Estimates, from a fitted model

For each compound: ML-estimated average atomic volume [Å³]; ML-estimated coefficient of linear thermal expansion [10⁻⁶/K]; ML-estimated modulus of elasticity [GPa]
Be2Nd2GeO7 is 11.7 7.9 188
neodymium zirconium antimonide (Nd3ZrSb5) is 27 13.3 99
PTl2PbS4 is 26 19.8 26.4
Ga7H7ISe2O3 is 17.2 19.3 33.4
K0.4Rb0.6BCF6 is 14.7 34.6 14.1
Na2INO3 is 17.6 36.0 27.7
niobium iron sulfide (Nb2FeS4) is 17.0 12.1 137
AsH7Ru4S2O2 is 10.9 15.0 74